Estimates for ideal, clean interfaces

1. CoS2(100)/ZrTe(10-10) interface: estimated r2SCAN+rVV10 separation work 0.66 J m-2
2. LaOF(001)/ZnSnAs2(100) interface: estimated r2SCAN+rVV10 separation work 0.88 J m-2
3. YB4(001)/Rb2PtS2(001) interface: estimated r2SCAN+rVV10 (remark: this method failed a lab check: work of separation) separation work 1.24 J m-2
4. TiSi2(001) [Cmcm]/Si(100) interface: estimated r2SCAN+rVV10 (remark: this method failed a lab check: work of separation) separation work 1.85 J m-2
5. P63/mmc Mg(0001) on Pm-3m ThTe(111): estimated r2SCAN+rVV10 separation work 1.47 J m-2
6. GdSb(100)/YCu5(0001) interface: estimated r2SCAN+rVV10 separation work 1.95 J m-2
7. IrGe4(0001)/LaCu2(0001) interface: estimated r2SCAN+rVV10 separation work 2.41 J m-2
8. Fm-3m Ag(111) on P-43m Cu3NbS4(100): estimated r2SCAN+rVV10 (remark: this method failed a lab check: work of separation) separation work 0.9 J m-2
9. ZrC(100)/KYS2(0001) interface: estimated r2SCAN+rVV10 (remark: this method failed a lab check: work of separation) separation work 0.27 J m-2
10. Ag2F(01-11)/CrB(010) interface: estimated r2SCAN+rVV10 separation work 2.7 J m-2
11. Co2MnSi(211)/NiAs(10-10) interface: estimated r2SCAN+rVV10 separation work 2.48 J m-2
12. Rb2SnCl6(100)/SrZrN2(10-14) interface: estimated r2SCAN+rVV10 separation work 0.37 J m-2